Approximate values: calculated results with some random noise added.

Using approximate hybrid DFT (HSE06), we find that the migration barrier (within the (0 0 1) plane) for S migration by the vacancy mechanism in GaN (P63mc, wurtzite, on N's site, paired with a vacancy of N, charge +2) (remark: The guest and the vacancy have formal charges of one sign, so they may repel, and be kept together only by the definition) is 4.56 eV.
Approximate hybrid DFT (HSE06) puts the migration barrier (within the (0 0 1) plane) for S migration by the vacancy mechanism in La2O3 (P-3m1, hexagonal, on O's site, paired with a vacancy of O, charge 0) (remark: At the highest saddle the closed shell isn't the lowest electronic state; In r2SCAN a state with 2 unpaired electrons is lower at the lowest form or the saddle, and no path was calculated in it) at 3.01 eV.
Approximate DFT (r2SCAN) | vacancy-mediated nitrogen diffusion on the carbon sublattice in silicon carbide (F-43m, 3C, charge state +1) | migration barrier (in all three dimensions) | about 3.3 eV
Within the approximate DFT (r2SCAN) approximation, the migration barrier (along [0 1 0]) for vacancy-mediated yttrium diffusion on the gallium sublattice in gallium oxide (C2/m, β-phase, charge state -3) (remark: r2SCAN's barrier changed by +0.34 eV from the smaller supercell to the larger, so it may not be converged in the cell's size; In r2SCAN a form with the empty site further from the guest, or the host further rearranged, lies up to 0.2 eV below the lowest compact form) takes the value 2.03 eV.
For Zr migration by the interstitial mechanism in HfO2 (P21/c, monoclinic, charge +2), the migration barrier (along [1 0 1]) expected from approximate DFT (r2SCAN) is 2.71 eV.
The value we adopt for the approximate hybrid DFT (HSE06) migration barrier (in all three dimensions) of diffusion of interstitial antimony in aluminum arsenide (charge state +1) is 1.02 eV.
Entry for diffusion of interstitial silicon in gallium phosphide (charge state 0): approximate DFT (r2SCAN) migration barrier (in all three dimensions) = 1.4 eV.
Note that the approximate hybrid DFT (HSE06) migration barrier (within the (0 0 1) plane) for diffusion of interstitial phosphorus in boron nitride (P63/mmc, hexagonal, charge state +1, unpaired electrons: 2) is 0.4 eV.
Within the approximate hybrid DFT (HSE06) approximation, the migration barrier (along [0 1 0]) for diffusion of interstitial molybdenum in alumina (C2/m, θ-phase, charge state +2, unpaired electrons: 2) takes the value about 1.0 eV.
For diffusion of interstitial iron in germanium dioxide (P3121, α-quartz, charge state +3, unpaired electrons: 5), the migration barrier (along [0 0 1]) at the approximate hybrid DFT (HSE06) level of theory is about 0.51 eV.
Result for diffusion of interstitial molybdenum in gallium oxide (C2/m, β-phase, charge state +2, unpaired electrons: 2) (remark: In r2SCAN a form with the displaced host atom further from the guest, or the host further rearranged, lies up to 0.3 eV below the lowest compact form), approximate hybrid DFT (HSE06) level, migration barrier (along [0 1 0]): about 1.96 eV.
For vacancy-mediated tin diffusion on the gallium sublattice in gallium oxide (C2/m, β-phase, charge state -2) (remark: r2SCAN's barrier changed by -0.33 eV from the smaller supercell to the larger, so it may not be converged in the cell's size), the approximate DFT (r2SCAN) migration barrier (along [0 1 0]) is 2.9 eV.
